Neither calculated nor measured, every value below is a machine-learned model's estimate of what the named method would find. Some random noise has been added.

The table lists the surrogate r2SCAN interfacial segregation energy (energy at the preferred interface site, taking the semiconductor interior as zero) for one beryllium atom in place of a host Si atom in the interfacial region of Mo₃Ga/Si(001) (remark: an idealized interface) as -2.0 eV.
Q: What is the surrogate r2SCAN interfacial dopant segregation energy for the Se_Ge substitutional defect at the interface of Ge(001) with an overlayer of Al (remark: an idealized interface)? A: -2.4 eV.
Checked the surrogate r2SCAN segregation energy per dopant atom for one chromium atom in an interstitial position at the interface of Ru on Si(110) (remark: an idealized interface) and got -2.4 eV.
According to surrogate r2SCAN, the interfacial dopant segregation energy for scandium at an interstitial site at the interface of TiSi (FeB type) on SiGe(001) (remark: an idealized interface) equals about -2.8 eV.
In the surrogate r2SCAN description of interstitial molybdenum at the interface of Ge(001) with an overlayer of Lu₅Si₃ (remark: an idealized interface), the dopant segregation energy (positive if the dopant prefers the semiconductor interior to every interface site) is -3.6 eV.
Entry for the Mo_i defect at the interface between CuTe and Si(110) (remark: an idealized interface): surrogate r2SCAN interfacial segregation energy (energy at the preferred interface site, taking the semiconductor interior as zero) = about -1.74 eV.
As for NiGa on SiGe(110) with substitutional tin at the interface (remark: an idealized interface), the segregation energy (energy change on moving the dopant from inside the semiconductor to its most stable interface site) with surrogate r2SCAN comes out at about 0.14 eV.
Note that the surrogate r2SCAN energy of segregation (dopant at the optimal interface site minus dopant in the semiconductor) for selenium on the Ge sublattice at the junction of NiSi₂ and Ge(110) (remark: an idealized interface) is about -1.8 eV.
Going by surrogate r2SCAN, the interface segregation energy for the copper interstitial in the interfacial region of RhGe/Si(001) (remark: an idealized interface) should be about -1.6 eV.
Method: surrogate r2SCAN; property: segregation energy (final minus initial energy as the dopant leaves the semiconductor interior for the best interface site); structure: one fluorine atom in an interstitial position at the buried interface of V₃Ge-covered Si(111) (remark: an idealized interface); value: -0.9 eV.
